Surrogate-model predictions

Calculations on Ge on Si's site next to interstitial Cl in silicon with ML-predicted HSE06 yield a binding energy (positive if they attract) (Ge_Si(0) + Cl_i(+1) → Ge_Si–Cl_i(+1)) of -0.05 eV.

Calculations on the Mg_Hf-Ta_Zr pair in HfZrO4 [Pc] (an ordered alloy) with ML-estimated HSE06 yield an energy lowering upon pairing, Mg_Hf(-2) + Ta_Zr(0) → Mg_Hf–Ta_Zr(-2) of 0.12 eV.

Calculations on Na at an interstitial site in the first coordination shell of Mg substituting for Ga in wurtzite GaN with ML-HSE06 yield a binding energy when E_F lies at the valence band's top of 0.48 eV.

Calculations on Re on Ti's site next to Sn on Ti's site in anatase TiO2 with surrogate HSE06 yield a binding energy (attraction positive) for Re_Ti(+3) + Sn_Ti(0) → Re_Ti–Sn_Ti(+3) of 0.04 eV.

Calculations on the As_Zr-Te_O pair in ZrSiO4 [I41/amd] with surrogate HSE06 yield a complex binding energy for total charge +5 of -0.29 eV.

Calculations on the Si_O-F_i pair in wurtzite ZnO with ML-HSE06 yield a binding energy of the complex formed via Si_O(0) + F_i(-1) → Si_O–F_i(-1) of 0.71 eV.

Calculations on the Mn-on-Zr substitution and an interstitial N atom side by side in monoclinic ZrO2 with ML-predicted HSE06 yield a complex binding energy, Mn_Zr(+1) + N_i(+3) → Mn_Zr–N_i(+4) of 0.15 eV.

Calculations on the Al_Ga-B_Ga pair in zinc-blende GaAs [F-43m] with ML-predicted HSE06 yield a neutral complex dissociation energy of -0.02 eV.

With ML-predicted HSE06, we obtain for substitutional As on the W sublattice paired with Ta substituting for W in bulk 2H-WSe2 a pair binding energy (As_W(+1) + Ta_W(-1) → As_W–Ta_W(0)) of 0.41 eV.

With ML-estimated HSE06, we obtain for the first-neighbour pair formed by an interstitial Mn atom and one La atom in place of a host Hf atom in HfO2 [Pca21] an energy gain upon La_Hf(-1) + Mn_i(+3) → La_Hf–Mn_i(+2) of 0.87 eV.

Calculations on Mg on Si's site next to Sb on C's site in 4H-SiC with surrogate HSE06 yield a binding energy (positive if they attract) (Mg_Si(0) + Sb_C(+1) → Mg_Si–Sb_C(+1)) of 1.81 eV.

With surrogate HSE06, we obtain for the Cu_In-Cu_i pair in zinc-blende InP [F-43m] a binding energy at E_F = mid-gap of 1 eV.